Co10Mn12Ti5Mg3 (P4/mmm, #123) was studied in ML-r²SCAN, where its estimated band gap equals 0.00 eV.